Estimated by a model fitted to DFT

Formula  Theory  Remark  Work of separation [J/m²]
CsF(110) grown on AlWO4(20-1)  ML-estimated r²SCAN+rVV10  -  0.42
MoP(0001) grown on AlB2-type YSi2(10-10)  ML-estimated r²SCAN+rVV10  -  4.46
Mg(0001) grown on K3AuO(110)  ML-estimated r²SCAN+rVV10  this method failed a lab check: work of separation  0.26
Ni3Ge(100) grown on NaHF2(01-12)  ML-estimated r²SCAN+rVV10  this method failed a lab check: work of separation  0.56